Machine-learning estimates, not calculations

Within ML-predicted r²SCAN+rVV10, P63/mmc Dy(10-10) on C2/m Al2O3(100) (remark: this method failed a lab check: work of separation) is found to have a separation work of 1.26 J/m². Within ML-predicted r²SCAN+rVV10, P4/mbm Mo3B2(100) on F-43m HfPdSn(100) (remark: this method failed a lab check: work of separation) is found to have a separation work of 4.3 J/m².